Lu$_4$Si$_3$O$_{12}$ [P$\bar{1}$] by ML-r²SCAN+SOC → VB spin splitting 0.00 meV
CsTl$_3$Cl$_6$ [P2$_1$/c] by ML-r²SCAN+SOC → VB spin splitting 0.00 meV
SrCuScSeS$_2$ [Cmcm] by ML-r²SCAN+SOC → VB spin splitting 0.00 meV
SrSb$_4$S$_6$ [P1] by ML-r²SCAN+SOC → VB spin splitting 11.13 meV
Ac$_5$Mg$_3$Ge$_3$Se$_2$Br$_5$ [P$\bar{3}$] by ML-r²SCAN+SOC → VB spin splitting 0.00 meV
Ag2PbSeS2 [C2/c] by ML-r²SCAN+SOC → VB spin splitting 0.00 meV
VGaSn$_2$O$_7$ [C2/c] by ML-r²SCAN+SOC → VB spin splitting 0.00 meV
Ag$_3$Sn$_2$Cl$_7$ [I4/mmm] by ML-r²SCAN+SOC → VB spin splitting 0.00 meV
Ba$_3$(TeO$_3$)$_2$Cl$_2$ [C2] by ML-r²SCAN+SOC → VB spin splitting 0.93 meV
KHgAgSe$_2$ [P2/c] by ML-r²SCAN+SOC → VB spin splitting 0.00 meV
SrCuSF [P4/nmm] by ML-r²SCAN+SOC → VB spin splitting 0.00 meV
K$_3$Rb$_9$Ca$_4$Pb$_8$F$_{36}$ [Cm] by ML-r²SCAN+SOC → VB spin splitting 0.25 meV
BaAs2O6 [P-31m] by ML-r²SCAN+SOC → VB spin splitting 0.00 meV
Ba$_3$Ga$_2$Sb$_4$ [C2/c] by ML-r²SCAN+SOC → VB spin splitting 0.00 meV
In2GeCl6 [Fm-3m] by ML-r²SCAN+SOC → VB spin splitting 0.00 meV
Ga$_4$Al$_4$O$_{11}$ [Pm] by ML-r²SCAN+SOC → VB spin splitting 0.03 meV
Bi$_2$Se$_2$O [P$\bar{1}$] by ML-r²SCAN+SOC → VB spin splitting 0.00 meV
Si$_{12}$H$_{14}$Cl$_2$P$_2$O$_8$ [P$\bar{1}$] by ML-r²SCAN+SOC → VB spin splitting 0.00 meV
Cs3BAs2 [C2/c] by ML-r²SCAN+SOC → VB spin splitting 0.00 meV
SrIr$_2$As$_2$O$_7$ [R32] by ML-r²SCAN+SOC → VB spin splitting 26.92 meV
Tl$_4$V$_8$Zn$_5$P$_4$S$_{35}$ [C2/c] by ML-r²SCAN+SOC → VB spin splitting 0.00 meV
SrTa$_2$N$_4$ [Cc] by ML-r²SCAN+SOC → VB spin splitting 4.55 meV
Ba$_3$RaAg$_8$O$_8$ [I4$_1$/amd] by ML-r²SCAN+SOC → VB spin splitting 0.00 meV
Os$_2$ZrSi [Fm$\bar{3}$m] by ML-r²SCAN+SOC → VB spin splitting 0.00 meV